A fitted model's guesses.

VIr2Al8 (C2/m) was studied in ML-DFT-r2SCAN, where its predicted bandgap energy equals 0.00 eV. Within ML-DFT-r2SCAN, V(Se)^0 in AlAsSeZn (No. 29) (Se-rich chemical potentials) is found to have a ΔEf of 4.07 eV.